# ML estimates (not simulated directly)

W4BaN2S [Pma2]
functional: ML-r2SCAN
lowest plasmon energy: 15.0 eV

Ti9InRu2 [Cmm2]
functional: ML-r2SCAN
lowest plasmon energy: 15.1 eV

Rb-Ag compound Rb4Ag33 [P-3]
functional: ML-r2SCAN+rVV10
lowest plasmon energy: 5.8 eV

lanthanum rhodium gold nitride (La6Rh2AuN) [R3]
functional: ML-r2SCAN
lowest plasmon energy: 10.7 eV

Ta6Ni6Sb3As [P3m1]
functional: ML-r2SCAN
lowest plasmon energy: 19.4 eV

YIr2Zr2 [I4/mmm]
functional: ML-r2SCAN
lowest plasmon energy: 13.2 eV

Ti4CN3 [R-3m]
functional: ML-r2SCAN
lowest plasmon energy: 12.3 eV

Pd-In compound Pd13In9 [P-3m1]
functional: ML-r2SCAN
lowest plasmon energy: 11.5 eV

Ca3Zn3GaCu15Au [P3m1]
functional: ML-r2SCAN
lowest plasmon energy: 10.9 eV

Sr-Ni-Cu-Ga compound SrNiCuGa [P-3m1]
functional: ML-r2SCAN
lowest plasmon energy: 10.7 eV

Y2SbO5 [I4mm]
functional: ML-r2SCAN
lowest plasmon energy: 1.5 eV

ZrFe2B [Cmcm]
functional: ML-r2SCAN
lowest plasmon energy: 18.9 eV

YZr2Rh3 [P4/mmm]
functional: ML-r2SCAN
lowest plasmon energy: 11.5 eV

Zr-Pd-Al compound ZrPdAl2 [Cmcm]
functional: ML-r2SCAN
lowest plasmon energy: 16.2 eV

La4Te3Zn2 [P-3m1]
functional: ML-r2SCAN
lowest plasmon energy: 12.2 eV

CaPtNSi2 [I-4m2]
functional: ML-r2SCAN
lowest plasmon energy: 16.7 eV